# Properties predicted by machine learning

1. amorphous Sb51Te30Se19 (at.%): ML-r2SCAN+rVV10 (remark: a learned potential made the glass) mass density ρ_m 5.78 g/cm^3